Approximate values from a learned model for materials that may not exist (not calculations).

an ML model of the study of adsorption in HSE06 (starting from r²SCAN's structures) predicts that the (1 1 0) surface plane of Ga2Ag4Ca (I4/mmm) has a COOH adsorption energy (HSE06) of -1.01 eV.

ML-DFT-r2SCAN predicts that In2Sc4O9 (Amm2) has a bulk modulus of 174 GPa.

ML-RPBE gives the (1 1 2) surface plane of TlPd2Rh (I4/mmm) a RPBE adsorption energy of CO of -1.86 eV.

ML-r²SCAN+U predicts that the (1 1 0) surface plane of V6Fe4Ca3O24 (P-1) (from the bulk band edges) has a valence band maximum below the vacuum level of 7.62 eV.

ML-DFT-r2SCAN gives TmAl2IO6 (Fm-3m) a me* of 0.75 mₑ.

ML-DFT-r2SCAN predicts that the (10-10) surface of Nb3AsS6 (P6322) has a work function φ of 5.01 eV.

ML-DFT-HSE06 gives CuRbKGe (Pmm2) a predicted E_gap of 0.00 eV.

ML-DFT-r2SCAN gives the (Nb_Te + Te_Nb) defect complex in Nb3Ta2Te3P11 (I-4) (charge: 0) an energy required to interchange two atoms on nearby lattice sites of 4.06 eV.

ML-r²SCAN+rVV10 with HSE06 band edges gives P4/nmm Ba2OTe(001) on I-42m Zr3GeO8(001) a valence band offset ΔEv (positive if lower in Zr3GeO8) of 3.27 eV.

ML-r²SCAN with HSE06's shift predicts that glassy Hf0.85K0.11Ti0.04O1.84 (remark: a learned potential made the glass; this method failed a lab check) has a predicted Tauc gap of 4.78 eV.

ML-DFT-HSE06 gives VMn2S3 (P-6m2) a predicted E_gap of 1.87 eV.

ML-DFT-r2SCAN predicts that niobium tin carbide (Nb2SnC) (P63/mmc) has an average linear thermal expansion coefficient at room temperature of 7.5 ppm/°C.